amorphous Sb25As10S65 by ML-HSE06 hybrid DFT (remark: a learned potential made the glass) -> predicted gap without tail states 2.22 eV
amorphous Ge0.59Al0.36Ti0.05O1.235N0.39 by ML-HSE06 hybrid DFT (remark: a learned potential made the glass) -> predicted gap with tail states 3.69 eV